Estimates for ideal, clean interfaces

Task: estimate the ML-estimated r2SCAN+rVV10 result for CrB-type NiB(010) grown on cubic MgAl2O4(100) (remark: this method failed a lab check: work of separation).
Answer: work of separation 0.93 J/m²

Task: estimate the ML-estimated r2SCAN+rVV10 result for emplectite BiCuS2(001) grown on defect chalcopyrite ZnAl2Te4(100).
Answer: work of separation 0.2 J/m²